Estimates, from a fitted model

Hf2Ta6Ti3Ga3Ni6 is associated with an ML-estimated thermal conductivity κ of 6.0 W/m·K.
GaP$_{0.69}$N$_{0.31}$ is associated with an ML-estimated thermal conductivity κ of 31.9 W/m·K.
Ga$_{0.96}$In$_{0.04}$Te is associated with an ML-estimated thermal conductivity κ of 21.1 W/m·K.
Rb$_{3}$Dy$_{2}$I$_{6}$Cl$_{3}$ is associated with an ML-estimated thermal conductivity κ of 0.483 W/m·K.